Estimates, from a fitted model

RT ML-estimated ε_0 of SrK2Ta4O12: 57

The ML-estimated bandgap of Cd0.5Cu2S4SnZn0.5 is 1.4 eV at ambient temperature.